These calculated values have been blurred a little, so none is exact.

If approximate HSE06 with spin–orbit coupling is used for the Cd₀.₈₇₅Mg₀.₁₂₅S/Cd₀.₂₅Mg₀.₇₅S heterojunction on a (001) ZnSe substrate, the resulting electron barrier from the first layer into the second is about 1.08 eV.
Estimated electron barrier from the first layer into the second for the ZnSe/Ge heterojunction on a (110) GaAs substrate (remark: this method failed a lab check: barrier for electrons) (approximate HSE06 with spin–orbit coupling): about 0.07 eV.
Within the approximate HSE06 with spin–orbit coupling approximation, the electron barrier from the first layer into the second for In0.25Al0.75As0.1875P0.8125/In0.5Ga0.5As0.125P0.875 on GaAs(110) takes the value about 0.02 eV.
Question: For the AlAs₀.₅₆₂₅Sb₀.₄₃₇₅/In₀.₈₇₅Ga₀.₁₂₅As heterojunction on a (001) InP substrate, what is the electron barrier from the first layer into the second in approximate HSE06 with spin–orbit coupling? Answer: -0.96 eV.
Modelling the Al₀.₄₃₇₅Ga₀.₅₆₂₅As/In₀.₂₅Ga₀.₇₅As₀.₃₁₂₅P₀.₆₈₇₅ heterojunction on a (001) GaAs substrate with approximate HSE06 with spin–orbit coupling, one finds that the electron barrier from the first layer into the second is about -0.08 eV.
In approximate dielectric-dependent hybrid with spin–orbit coupling, the electron barrier from the first layer into the second associated with the La₀.₅Y₀.₅Al₀.₂₅In₀.₇₅O₃/KTaO₃ heterojunction on a (001) KTaO₃ substrate (remark: this method failed a lab check: barrier for electrons) is -1.72 eV.
Evaluating the electron barrier from the first layer into the second for the BaHf₀.₂₅Ti₀.₇₅O₃/BaSnO₃ heterojunction on a (001) PbZr₀.₅Hf₀.₅O₃ substrate (remark: this method failed a lab check: barrier for electrons) with approximate dielectric-dependent hybrid with spin–orbit coupling gives about -0.89 eV.
This section concerns the In₀.₅₆₂₅Ga₀.₄₃₇₅As₀.₂₅Sb₀.₇₅/In₀.₃₇₅Al₀.₆₂₅As₀.₃₇₅Sb₀.₆₂₅ heterojunction on a (001) AlSb substrate, whose electron barrier from the first layer into the second in approximate HSE06 with spin–orbit coupling is 0.70 eV.
